Estimated by a model fitted to DFT

Task: estimate the estimated r2SCAN+rVV10 result for Fm-3m LaMg3(111) on P-3m1 HfTe2(0001).
Answer: separation work 1.23 J/m2

Q: What does estimated r2SCAN+rVV10 give for cubic La (100)/LiPd (0001)?
A: The separation work is 3.22 J/m2.

Task: estimate the estimated r2SCAN+rVV10 result for Nb<sub>3</sub>Pt (110)/FeNi<sub>3</sub> (100).
Answer: separation work 4.86 J/m2

Q: What does estimated r2SCAN+rVV10 give for RuO<sub>2</sub> (100)/Ti<sub>2</sub>GaC (10-10)?
A: The separation work is 2.77 J/m2.

Task: estimate the estimated r2SCAN+rVV10 result for V(110) on PtSi(011) (MnP structure) (remark: this method has passed no lab check, and failed one on pairs that react).
Answer: ideal work of separation (W<sub>sep</sub>) 3.99 J/m2

Q: What does estimated r2SCAN+rVV10 give for Mg (10-10)/Nb<sub>3</sub>Ge (100)?
A: The separation work is 2.49 J/m2.

Task: estimate the estimated r2SCAN+rVV10 result for P63/mmc Tb(0001) on R-3m RbNdS2(0001) (remark: this method failed a lab check: work of separation).
Answer: separation work 0.03 J/m2

Task: estimate the estimated r2SCAN+rVV10 result for P63/mmc NiSb(10-11) on I4/mcm SrS2(001) (remark: this method failed a lab check: work of separation).
Answer: separation work 1.83 J/m2